Surrogate-model predictions

We ran ML-r²SCAN+rVV10 on P4/mmm TiAl(001) on Pm-3m NdHg(110) and found that its work of separation W_sep is 2.76 J/m^2.
When P63/mmc Ti2AlC(0001) on Pnma GdScO3(100) is calculated with ML-r²SCAN+rVV10 (remark: this method failed a lab check: work of separation), the work of separation W_sep is 2.73 J/m^2.
We ran ML-r²SCAN+rVV10 on BeS(110) covered by LaSn₃(110) (remark: this method failed a lab check: work of separation) and found that its work of separation W_sep is 0.8 J/m^2.
We ran ML-r²SCAN+rVV10 on Im-3m Nb(110) on Fd-3m PrPt2(110) and found that its work of separation W_sep is 3.84 J/m^2.